Within ML-r2SCAN+rVV10, AgAuZn2 [No. 59] is found to have an incompressibility of 123 GPa.